Compound & Symmetry & System & Method & Remark & Result \\
\hline
SnGeTeSe & Pmn2$_1$ & - & ML-r2SCAN+rVV10 & without LO-TO splitting & highest phonon wavenumber at q = 0 (without LO–TO splitting) 184 cm^-1 \\
IrPd$_3$Bi$_4$(10$\bar{1}$1) surface & P$\bar{3}$m1 & - & ML-RPBE & - & E$_{ads}$(N) from RPBE 1.57 eV \\
HfMg on amorphous ZrO2 with 4.5 O/nm² between them & - & - & ML-DFT-r2SCAN & a learned potential made the glass; this method failed a lab check & effective work function 3.50 eV \\
LiGa$_3$Sb$_2$Te$_2$ & P$\bar{4}$m2 & - & ML-r2SCAN+rVV10 & - & ΔE$_f$ -0.44 eV/atom \\
HfZn$_2$ on top of 4H-SiC(0001) & - & - & ML-r2SCAN with HSE06 band edges & this method failed a lab check & electron Schottky barrier 0.99 eV \\
LiBiS$_2$ & R$\bar{3}$m & bismuth diffusion via vacancies, ion charge: 2, path: the easiest & ML-r2SCAN+rVV10 on a learned potential's paths & - & migration energy 1.15 eV \\
Cs5Rb10Co4Po2O12 & P21/m & - & ML-DFT-r2SCAN & - & low-frequency dielectric constant 10.6 \\
Ti$_2$GaN(0001) (P6$_3$/mmc)/Lu$_2$O$_3$(110) (Ia$\bar{3}$) interface & - & - & ML-r2SCAN+rVV10 with HSE06 band edges & this method failed a lab check & electron Schottky barrier 1.15 eV \\
Y4AgIn & P4/mmm & - & ML-DFT-r2SCAN & - & ΔE$_f$ -0.31 eV/atom \\
Sc$_2$O$_2$Se & P$\bar{3}$m1 & - & ML-r2SCAN+rVV10 & - & m$_h$* 0.67 mₑ \\
PrPdP & I-4 & neutral Pd vacancy, Pd-rich & ML-DFT-r2SCAN & - & formation enthalpy 1.18 eV \\
AgCoS4 & P2/m & - & ML-DFT-HSE06 & - & estimated E$_g$ 0.00 eV \\
CaSn$_3$ on top of AlGaAs$_2$(001) & - & - & ML-DFT-r2SCAN & - & interfacial energy -0.05 J m⁻² \\
Th$_3$GeSi$_4$ & Amm2 & - & ML-DFT-r2SCAN & - & modulus of rigidity 53 GPa \\
EuSiH & R3m & - & ML-DFT-r2SCAN & - & bulk modulus 55 GPa \\
crystalline Cd$_3$Ti/a-ZrO$_2$ gate stack, interfacial oxygen 2 nm⁻² & - & - & ML-DFT-r2SCAN & a learned potential made the glass; this method failed a lab check & effective work function 3.84 eV \\